| compound | symmetry | method | inverse volume compressibility [GPa] |
|---|---|---|---|
| Ca2CrPt7As3 | I-4m2 | ML-r2SCAN | 147 |
| O2Sr3PdSi4 | Pc | ML-r2SCAN | 68 |
| C4H16In2N2S7Sb2 | C2/c | ML-r2SCAN+rVV10 | 17 |
| La4RuSn2 | C2/m | ML-r2SCAN | 50 |
| LaPdAg | Cmcm | ML-r2SCAN | 77 |
| Mg4ScCr3CdSe3O8 | P-1 | ML-r2SCAN | 103 |
| Sc3AuZn2Ag3 | P-62m | ML-r2SCAN | 96 |
| MgRhON | Pca21 | ML-r2SCAN | 169 |
| Ca2MgCu4Ge3 | P-4m2 | ML-r2SCAN | 79 |
| YIrPtGe2 | P4/nmm | ML-r2SCAN | 162 |
| U2VRhGa4 | Amm2 | ML-r2SCAN | 103 |
| Y2Ir4Ga3Al | P-4m2 | ML-r2SCAN | 155 |
| Rb2TeSe3 | P21/c | ML-r2SCAN+rVV10 | 11 |
| SrTiVSn3O11 | P21/c | ML-r2SCAN+U | 156 |
| C7H16FNbO4 | P21 | ML-r2SCAN+rVV10 | 13 |
| Tl2In3Ga5Ag10O20 | P-1 | ML-r2SCAN+rVV10 | 123 |
| CaV3O8 | P-1 | ML-r2SCAN+U | 70 |
| Cu3Os2Pd4 | C2/m | ML-r2SCAN | 213 |
| Ti4Mn3Pd | Cm | ML-r2SCAN | 102 |
| RhCuZn3Sn2 | Fm-3m | ML-r2SCAN | 104 |
| Pu2Ge2Pb6Au | Pmm2 | ML-r2SCAN | 47 |
| CeLuSb2 | Fm-3m | ML-r2SCAN+rVV10 | 63 |
| Nb3FePF18 | P2/m | ML-r2SCAN+U+rVV10 | 23 |
| HfCuPb | Cm | ML-r2SCAN | 87 |